melt-quenched amorphous Si17.1B13.5Ti5O64.4 was studied in ML-r2SCAN with HSE06's shift (remark: a learned potential made the glass; this method failed a lab check), where its n (λ = 633 nm) equals 1.560.

amorphous Te47Pb22Al17La14 oxide was studied in ML-r2SCAN with HSE06's shift (remark: a learned potential made the glass; this method failed a lab check), where its n (λ = 633 nm) equals 2.079.

melt-quenched amorphous La18.2Zr15.6Hf2.5O63.6 was studied in ML-r2SCAN with HSE06's shift (remark: a learned potential made the glass; this method failed a lab check), where its n (λ = 633 nm) equals 2.106.

Within ML-r2SCAN with HSE06's shift, amorphous Sn48In29Si23 oxide (remark: a learned potential made the glass; this method failed a lab check) is found to have a n (λ = 633 nm) of 1.938.

amorphous Pb66Bi24Ni10 oxide was studied in ML-r2SCAN with HSE06's shift (remark: a learned potential made the glass; this method failed a lab check), where its n (λ = 633 nm) equals 2.365.

melt-quenched amorphous Nb20.8Ta11.2O44.2N23.8 was studied in ML-r2SCAN with HSE06's shift (remark: a learned potential made the glass; this method failed a lab check), where its n (λ = 633 nm) equals 2.525.

amorphous Al86P9Ge5 oxide was studied in ML-r2SCAN with HSE06's shift (remark: a learned potential made the glass; this method failed a lab check), where its n (λ = 633 nm) equals 1.661.

melt-quenched amorphous Si23.7Ge8.7Ti1O66.7 was studied in ML-r2SCAN with HSE06's shift (remark: a learned potential made the glass; this method failed a lab check), where its n (λ = 633 nm) equals 1.512.

Within ML-r2SCAN with HSE06's shift, amorphous Si82Sc18 oxynitride with 18% N (remark: a learned potential made the glass; this method failed a lab check) is found to have a n (λ = 633 nm) of 1.673.

Within ML-r2SCAN with HSE06's shift, melt-quenched amorphous Si21.2Al6.4B5.7Zr2.1O64.7 (remark: a learned potential made the glass; this method failed a lab check) is found to have a n (λ = 633 nm) of 1.519.

Within ML-r2SCAN with HSE06's shift, amorphous Ta46Si21Ba17Zr16 oxide (remark: a learned potential made the glass; this method failed a lab check) is found to have a n (λ = 633 nm) of 1.921.

amorphous Y41Ta31Hf28 oxide was studied in ML-r2SCAN with HSE06's shift (remark: a learned potential made the glass; this method failed a lab check), where its n (λ = 633 nm) equals 2.067.